Surrogate-model predictions

## YCu5(10-10) (P6/mmm)/HfRu(100) (Pm-3m) stack
ML-estimated r2SCAN+rVV10 results
work of separation per unit area: 4.2 J/m²

## NaCl(100) (Fm-3m)/NaTmS2(10-14) (R-3m) stack
ML-estimated r2SCAN+rVV10 results
work of separation per unit area: 0.74 J/m²